This document contains no calculations or measurements, only machine-learned estimates of what each named method would give. Some random noise has been added.

ML-r2SCAN relaxed work of separation (cost per unit area of detaching the film, with the impurity on the more favourable face) for Al(111)/fluorite-type SrF$_{2}$(110) with 4.3 atoms of silicon per square nanometre between film and substrate (remark: not checked against measurements): about 0.4 J m-2.
Q: What is the ML-r2SCAN interfacial segregation energy for one indium atom in place of a host Si atom sitting between the NiAs$_{2}$ (relaxed from COD 9012572) film and the Si(001) surface (remark: an idealized interface)? A: about -1.1 eV.
According to ML-HSE06, the binding energy (neutral pair from neutral constituents, positive = bound) for Nb at an interstitial site next to O at an interstitial site in CuAu-I ordered In0.5Ga0.5As (P-4m2, alloy in an ordered configuration) equals about 1.78 eV.
The short answer is that the ML-r2SCAN bulk-to-interface segregation energy for an interface between NbN and Ge(001) containing a single niobium interstitial (remark: an idealized interface) is -2.4 eV.
[ML-HSE06] The binding energy (positive if they attract) (between neutral defects) for tellurium substituting for oxygen complexed with copper substituting for silicon (Te_O–Cu_Si) in quartz (SiO2) (P3221, #154) is 4.18 eV.
Within ML-r2SCAN, the interfacial work of separation for the Ga(010)/SiC(11$\bar{2}$0) (4H type) stack with a sheet density of 2.8e14 boron atoms per cm² between the layers (remark: not checked against measurements) comes to 2.3 J m-2.
Question: For Au(111) on zircon-type YVO$_{4}$(100) with 12.3 boron atoms per square nanometre between them (remark: not checked against measurements), what is the impurity-modified work of separation in ML-r2SCAN? Answer: about 0.4 J m-2.
Within the ML-r2SCAN+rVV10 approximation, the relaxed film-substrate work of separation for Pt(001) bonded to Pd-terminated delafossite-type PdCoO$_{2}$(0001) with nitrogen at a dose of 6.1e14 cm^-2 in between (remark: this method has passed no lab check, and failed one on pairs that react) takes the value 3.5 J m-2.
For Li(110)/anti-CdI2-type Ta$_{2}$C(0001) with chlorine at 1/3 monolayer coverage between film and substrate (remark: not checked against measurements), the ML-r2SCAN work of adhesion (energy per area to part the interface into relaxed surfaces, leaving the impurity where the energy is lower) is 1.60 J m-2.
We report the ML-r2SCAN interfacial segregation energy for one cobalt atom in an interstitial position at the junction of GdSi and SiGe(001) (remark: an idealized interface) as about -3.4 eV.
Our ML-HSE06 estimate of the association energy (neutral defects, energy cost of separating the pair) for Ga on Si's site next to interstitial vanadium in α-quartz SiO2 (P3221) is 6.6 eV.
We report the ML-r2SCAN+rVV10 relaxed film-substrate work of separation for the NiAl(110)/aluminium diboride-type YB$_{2}$(10$\bar{1}$1) boundary decorated with aluminum impurities at 6.3e14 cm⁻² (remark: this method has passed no lab check, and failed one on pairs that react) as about 2.3 J m-2.
For the boron-on-Si substitution at the interface of TaNi$_{2}$ (relaxed from COD 1522278) on Si(111) (remark: an idealized interface), the best-site segregation energy at the ML-r2SCAN level of theory is -0.2 eV.
For antimony substituting for Se directly beside substitutional titanium on the W site in WSe$_{2}$ monolayer, we find the ML-HSE06 pair stabilization energy (energy saved by combining two neutral defects into a neutral complex) to be 1.16 eV.
The ML-HSE06 data give the binding energy E_b (positive if bound) for neutral defects for Zr on Ge's site next to interstitial Au in zinc-blende SiGe (F-43m, an ordered alloy) as 2.9 eV.
What does ML-r2SCAN+rVV10 give for the interfacial work of separation (both surfaces relaxed, impurity retained by the one that binds it more strongly) of the Sn(100)-on-α-MoB-type MoB(110) interface carrying 8.9 nitrogen atoms per square nanometre (remark: this method has passed no lab check, and failed one on pairs that react)? about 1.1 J m-2.
The ML-r2SCAN prediction for the best-site segregation energy (interface minus semiconductor interior) of one lithium atom in an interstitial position at an interface site in the Hf$_{2}$Ga$_{3}$/Si(110) stack (remark: an idealized interface) is about -0.9 eV.
If ML-HSE06 is used for the dopant-decorated vacancy AlB3V in diamond-cubic Ge, the resulting total association energy (energy released when the vacancy and all dopants come together, all species neutral) is 0.0 eV.
